Surrogate-model predictions

surrogate r2SCAN+rVV10 run on tetragonal NbAs(001)/cubic FeNi3(111) finished: interface separation energy = 4.55 J m-2
surrogate r2SCAN+rVV10 run on L12 ThRh3(100)/tetragonal Ga2AsP(100) [zincblende (110)] (remark: this method failed a lab check: work of separation) finished: interface separation energy = 4.13 J m-2
surrogate r2SCAN+rVV10 run on C-terminated W2C(110) covered by CoAl(110) (remark: this method has passed no lab check, and failed one on pairs that react) finished: work of interfacial separation per unit area = 3.23 J m-2
surrogate r2SCAN+rVV10 run on Cu3Au-type PaIr3(100)/body-centered tetragonal In(101) finished: interface separation energy = 3.59 J m-2
surrogate r2SCAN+rVV10 run on Cu3Au-type PaIr3(100)/hexagonal VB2(10-12) finished: interface separation energy = 5.49 J m-2
surrogate r2SCAN+rVV10 run on NbN(001) covered by Os(0001) (remark: this method has passed no lab check, and failed one on pairs that react) finished: work of interfacial separation per unit area = 3.81 J m-2
surrogate r2SCAN+rVV10 run on tetragonal Pd4Se(001)/bcc Cs(110) finished: interface separation energy = 1.42 J m-2
surrogate r2SCAN+rVV10 run on hexagonal NbAu2(10-11)/bcc Cr(111) finished: interface separation energy = 3.67 J m-2